ML-r²SCAN+rVV10 with HSE06 band edges predicts that the trigonal La2O3(0001)/BaSnO3(100) interface has a band offset VBM(La2O3) − VBM(BaSnO3) of 0.59 eV. ML-r²SCAN+rVV10 predicts that Ga3GeSbAs2 [Pmn2_1] has an electron effective mass m* of 0.082 mₑ.